Estimates for ideal, clean interfaces

With ML-predicted r²SCAN+rVV10, we obtain for PdGa (100) grown on NiSi (001) a work of separation of 2.81 J/m². Calculations on F-43m ZnSe(100) on Pm-3m ScF3(100) with ML-predicted r²SCAN+rVV10 yield a work of separation of 0.87 J/m². With ML-predicted r²SCAN+rVV10, we obtain for Cmcm ZrSi2(010) on P63/mmc Ru(10-11) a work of separation of 5.7 J/m². With ML-predicted r²SCAN+rVV10, we obtain for MgAl2Se4 (0001) grown on BP (111)B a work of separation of 0.22 J/m².